A fitted model's guesses for known or invented materials.

Crystal & Space group & Theory & Imaginary part of the interband dielectric function at 5 eV \\
\hline
B5AgAl6 & P2/m & ML-r2SCAN meta-GGA & 8.32 \\
BaRhPF & P4/nmm & ML-r2SCAN meta-GGA & 3.90 \\